cubic Cu3NbSe4(100) on top of tetragonal Si3Ge(110) [diamond structure (100)] / ML-r2SCAN+rVV10 / interface dipole potential -0.66 eV
R-3c NdAlO3(11-20) on I41/amd ScVO4(101) / ML-r2SCAN+rVV10 / interface dipole potential 0.96 eV
hexagonal BaAg5(10-10) on top of chalcopyrite CuBS2(110) / ML-r2SCAN+rVV10 / interface dipole potential -1.26 eV
cubic LiBr(110) on top of monoclinic LuNbO4(110) / ML-r2SCAN+rVV10 / interface dipole potential 1.57 eV
rock-salt LiF(100) on top of X1-La2SiO5(10-1) / ML-r2SCAN+rVV10 / interface dipole potential -0.57 eV
cubic CsCl(110) on top of ilmenite-type CaSnO3(0001) / ML-r2SCAN+rVV10 / interface dipole potential 0.82 eV
hexagonal AlN(0001)B on top of orthorhombic TlF(100) / ML-r2SCAN+rVV10 / interface dipole potential 0.93 eV
Fm-3m Cu(100) on Pnma SrCO3(001) / ML-r2SCAN+rVV10 / interface dipole potential 2.18 eV
B2 ErMg(111) on top of SiO2(101) [P41212] / ML-r2SCAN+rVV10 / interface dipole potential -2.84 eV
tetragonal GeO2(110) on top of tetragonal SnO2(110) / ML-r2SCAN+rVV10 / interface dipole potential 0.34 eV
Cmcm YSi(010) on I4/mmm Bi2O2Te(101), fit 3 / ML-r2SCAN+rVV10 / interface dipole potential -0.96 eV
rhombohedral LiPb(11-20) on top of antifluorite K2Te(110) / ML-r2SCAN+rVV10 / interface dipole potential 1.30 eV
P63/mmc Ti3SiC2(0001) on I-42d CuInS2(101) / ML-r2SCAN+rVV10 / interface dipole potential -0.20 eV
hexagonal Mg(0001) on top of pyroxene-type BiGaO3(001) / ML-r2SCAN+rVV10 / interface dipole potential -0.52 eV
cubic LaN(100) on top of tetragonal RbAlF4(100) / ML-r2SCAN+rVV10 / interface dipole potential 0.41 eV
Pnma Ni3B(011) on C2/c ZnSiO3(110) / ML-r2SCAN+rVV10 / interface dipole potential -0.79 eV
cubic InAs(110) on top of β-TeO3(01-12) / ML-r2SCAN+rVV10 / interface dipole potential -3.08 eV
hexagonal Ti2InN(0001) on top of α-Mg3Sb2(0001) / ML-r2SCAN+rVV10 / interface dipole potential 2.09 eV
hexagonal Ti(10-11) on top of tetragonal ZnF2(110) / ML-r2SCAN+rVV10 / interface dipole potential -1.21 eV
cubic InSb(100) on top of tetragonal CuAlS2(101) / ML-r2SCAN+rVV10 / interface dipole potential -0.57 eV
Pm-3m CoAl(110) on Pnma SrCaGe(100) / ML-r2SCAN+rVV10 / interface dipole potential 2.83 eV
orthorhombic PdP2O6(010) on top of tetragonal CuInS2(110) / ML-r2SCAN+rVV10 / interface dipole potential 2.14 eV
hexagonal WN(10-10) on top of mullite-type Bi2Al4O9(100) / ML-r2SCAN+rVV10 / interface dipole potential 0.66 eV
rhombohedral CaPtF6(10-11) on top of tetragonal Zr3GeO8(001) / ML-r2SCAN+rVV10 / interface dipole potential -0.24 eV
orthorhombic LaCrO3(100) on top of rhombohedral B6As(01-12) / ML-r2SCAN+rVV10 / interface dipole potential -1.57 eV
cubic NiAl(110) on top of orthorhombic YAlO3(100) / ML-r2SCAN+rVV10 / interface dipole potential 1.37 eV
cubic HoTl(110) on top of tetragonal CuGaS2(101) / ML-r2SCAN+rVV10 / interface dipole potential -0.94 eV
cubic CdSe(110) on top of chalcopyrite AgGaTe2(101) / ML-r2SCAN+rVV10 / interface dipole potential 0.17 eV
cubic NdSe(100) on top of orthorhombic BeSiN2(010) / ML-r2SCAN+rVV10 / interface dipole potential -1.62 eV
I-42m Cu2CdGeTe4(001) on C2/m P2S3(100) / ML-r2SCAN+rVV10 / interface dipole potential 0.33 eV
cubic CdF2(111) on top of tetragonal MgH2(100), lattice match 3 / ML-r2SCAN+rVV10 / interface dipole potential -0.40 eV
P-4m2 InGaSb2(100) [zincblende (110)] on R-3m BaGeF6(11-20) / ML-r2SCAN+rVV10 / interface dipole potential 0.14 eV